ML-r2SCAN gives monoclinic SrCu<sub>3</sub>Ag<sub>4</sub>AsF<sub>15</sub> (#4) (300 K) a lattice thermal conductivity without isotope scattering of 0.63 W m-1 K-1.